{"formula": "gallium arsenide (GaAs)", "sg": "F-43m", "case": "Ga-site Hg (HgGa)", "xc": "an ML model of the study of a defect (r²SCAN, against HSE06's band edges)", "remark": "further charges may be stable", "defect formation energy for a midgap Fermi level, minimized over the allowed atomic chemical potentials [eV]": 0.51}
{"formula": "Cd2ZnSe3", "sg": "Cc", "case": "Zn-site Cu (CuZn)", "xc": "an ML model of the study of a defect (r²SCAN, against HSE06's band edges)", "remark": "further charges may be stable", "defect formation energy for a midgap Fermi level, minimized over the allowed atomic chemical potentials [eV]": 0.38}
{"formula": "Cs2TaI4Br2", "sg": "C2/m", "case": "Br-site O (OBr), growth conditions giving the lowest defect formation energy", "xc": "ML-r²SCAN+rVV10 with HSE06 band edges", "remark": "further charges may be stable", "formation energy with the Fermi level at midgap [eV]": 1.44}
{"formula": "ordered Sb2Se2.625S0.375", "sg": "P-1", "case": "interstitial Cu atom (Cu(i))", "xc": "an ML model of the study of a defect (r²SCAN+rVV10, against HSE06's band edges)", "remark": "further charges may be stable", "defect formation energy for a midgap Fermi level, minimized over the allowed atomic chemical potentials [eV]": 0.41}
{"formula": "BaZnOSe", "sg": "P6_3mc", "case": "vacancy on the Ba sublattice (VBa), growth conditions giving the lowest defect formation energy", "xc": "ML-r²SCAN with HSE06 band edges", "remark": "further charges may be stable", "formation energy with the Fermi level at midgap [eV]": 2.27}
{"formula": "Zr3GeO8", "sg": "I-42m", "case": "Sc on Zr's site, in the growth that favours it most", "xc": "ML-r²SCAN with HSE06 band edges", "remark": "further charges may be stable", "formation energy with the Fermi level at midgap [eV]": -0.28}
{"formula": "Ba2P2S6", "sg": "P21/c", "case": "interstitial H, in the growth that favours it most", "xc": "ML-r²SCAN+rVV10 with HSE06 band edges", "remark": "further charges may be stable", "formation energy with the Fermi level at midgap [eV]": 1.75}
{"formula": "ordered CuBSe0.5S1.5", "sg": "C2", "case": "S-site N (NS), growth conditions giving the lowest defect formation energy", "xc": "ML-r²SCAN with HSE06 band edges", "remark": "further charges may be stable", "formation energy with the Fermi level at midgap [eV]": 2.07}
{"formula": "Mg8Cd3Ag4Ge2S17", "sg": "Pnma", "case": "S-site F (FS), growth conditions giving the lowest defect formation energy", "xc": "ML-r²SCAN+rVV10 with HSE06 band edges", "remark": "further charges may be stable", "formation energy with the Fermi level at midgap [eV]": 1.53}
{"formula": "TbTaO4", "sg": "C2/c", "case": "interstitial H, in the growth that favours it most", "xc": "ML-r²SCAN with HSE06 band edges", "remark": "further charges may be stable", "formation energy with the Fermi level at midgap [eV]": 0.98}
{"formula": "Ba3TaAs3O", "sg": "Pnma", "case": "Ta-site Hf (HfTa)", "xc": "an ML model of the study of a defect (r²SCAN+rVV10, against HSE06's band edges, with one trapped carrier's self-interaction removed)", "remark": "further charges may be stable", "defect formation energy for a midgap Fermi level, minimized over the allowed atomic chemical potentials [eV]": 0.32}
{"formula": "silicon carbide (SiC)", "sg": "R3m", "case": "interstitial H atom (H(i))", "xc": "an ML model of the study of a defect (r²SCAN, against HSE06's band edges)", "remark": "further charges may be stable", "defect formation energy for a midgap Fermi level, minimized over the allowed atomic chemical potentials [eV]": 2.80}
{"formula": "MgSc2Se4", "sg": "I-42d", "case": "Se on Sc's site, in the growth that favours it most", "xc": "ML-r²SCAN with HSE06 band edges", "remark": "further charges may be stable", "formation energy with the Fermi level at midgap [eV]": 1.49}
{"formula": "potassium uranate (K2UO4)", "sg": "I4/mmm", "case": "interstitial H atom (H(i)), growth conditions giving the lowest defect formation energy", "xc": "ML-r²SCAN with HSE06 band edges", "remark": "further charges may be stable", "formation energy with the Fermi level at midgap [eV]": 0.39}
{"formula": "Mn2GeSe4", "sg": "I-4", "case": "Er on Mn's site, in the growth that favours it most", "xc": "ML-r²SCAN with HSE06 band edges", "remark": "further charges may be stable", "formation energy with the Fermi level at midgap [eV]": 1.28}
{"formula": "indium tantalate (InTaO4)", "sg": "P2/c", "case": "O-site Se (SeO), growth conditions giving the lowest defect formation energy", "xc": "ML-r²SCAN with HSE06 band edges", "remark": "further charges may be stable", "formation energy with the Fermi level at midgap [eV]": 2.39}